1. MnZrTeO<sub>6</sub> (P-31c), 300 K: ML-r2SCAN+U κ<sub>L</sub> (isotopically pure) 4.6 W/m-K